Neural-network predictions for materials that may not exist:

Al<sub>3</sub>ZrSc<sub>2</sub> [P-3m1]
functional: ML-DFT (r2SCAN)
N(E<sub>F</sub>): 0.514 per eV per atom

Cr4Ni5 [P21]
functional: ML-DFT (r2SCAN)
N(E<sub>F</sub>): 0.83 per eV per atom

TcWTa<sub>2</sub> [Fm-3m]
functional: ML-DFT (r2SCAN)
N(E<sub>F</sub>): 0.460 per eV per atom

Sr<sub>5</sub>Ga<sub>2</sub> [C2/c]
functional: ML-DFT (r2SCAN)
N(E<sub>F</sub>): 0.395 per eV per atom